{"compound": "FeSi-type SbZr(110) slab", "method": "ML-r²SCAN", "WF [eV]": 4.4}